Estimated by a model fitted to DFT

estimated r2SCAN gives Zn in interstitial configuration with charge +2 in zircon, ZrSiO4 a migration enthalpy of 0.08 eV.

estimated HSE06 predicts that substitutional P on the Al sublattice diffusing with a Al vacancy, q = -1 in α-Al2O3 has an activation energy for migration of 2.85 eV.

surrogate r2SCAN predicts that the +3 state of Cr(i) in SiC (P63mc) (4H) has a kinetic barrier to long-range diffusion of 3 eV.

ML-predicted r2SCAN gives the Ni interstitial [+3] in Y3Al5O12 (Ia-3d) (garnet) an energy barrier for diffusion (excluding formation) of 0.83 eV.